InCuGa2O4 (P-6m2), V(O), Δμ at the growth limit of lowest defect ΔH_f by ML-r2SCAN with HSE06 band edges (remark: further charges may be stable) → defect formation energy with E_F halfway between the VBM and CBM 2.27 eV
K7NaDy7ScO16 (P3m1), K vacancy, in the growth that favours it most by ML-r2SCAN with HSE06 band edges (remark: further charges may be stable) → defect formation energy with E_F halfway between the VBM and CBM -0.51 eV
Ba4PrBi3Se9S (P21/c), P(Se), Δμ at the growth limit of lowest defect ΔH_f by ML-r2SCAN+rVV10 with HSE06 band edges (remark: further charges may be stable) → defect formation energy with E_F halfway between the VBM and CBM 1.35 eV
H4C5N4O (P21/c), O vacancy, in the growth that favours it most by ML-r2SCAN with HSE06 band edges (remark: further charges may be stable) → defect formation energy with E_F halfway between the VBM and CBM 1.01 eV
MgSr3O4 (P-43m), V(O), Δμ at the growth limit of lowest defect ΔH_f by ML-r2SCAN with HSE06 band edges (remark: further charges may be stable) → defect formation energy with E_F halfway between the VBM and CBM -0.61 eV
NdSbO3 (Pnma), Te(O) by an ML model of the study of a defect (r2SCAN, against HSE06's band edges, with one trapped carrier's self-interaction removed) (remark: further charges may be stable) → E_form (mid-gap Fermi level, growth conditions favoring the defect) 3.31 eV
Cu3NbTe4 (P-43m), W on Nb's site, in the growth that favours it most by ML-r2SCAN+rVV10 with HSE06 band edges (remark: further charges may be stable) → defect formation energy with E_F halfway between the VBM and CBM 0.26 eV
CaCN2 (R-3m), La(Ca), Δμ at the growth limit of lowest defect ΔH_f by ML-r2SCAN with HSE06 band edges (remark: further charges may be stable) → defect formation energy with E_F halfway between the VBM and CBM 0.12 eV
ordered CdTe0.25Se0.75 (Pmm2), Sn(Te) by an ML model of the study of a defect (r2SCAN+rVV10, against HSE06's band edges, with one trapped carrier's self-interaction removed) (remark: further charges may be stable) → E_form (mid-gap Fermi level, growth conditions favoring the defect) 1.81 eV
Zn2Ge2AsP3 (Pna21), As vacancy, in the growth that favours it most by ML-r2SCAN with HSE06 band edges (remark: further charges may be stable) → defect formation energy with E_F halfway between the VBM and CBM 1.63 eV
MgMoTeO6 (P21212), H(i), Δμ at the growth limit of lowest defect ΔH_f by ML-r2SCAN+rVV10 with HSE06 band edges (remark: further charges may be stable) → defect formation energy with E_F halfway between the VBM and CBM 0.36 eV
ordered CsSn0.5Ge0.5S2 (P-1), B(Ge) by an ML model of the study of a defect (r2SCAN+rVV10, against HSE06's band edges) (remark: further charges may be stable) → E_form (mid-gap Fermi level, growth conditions favoring the defect) 0.61 eV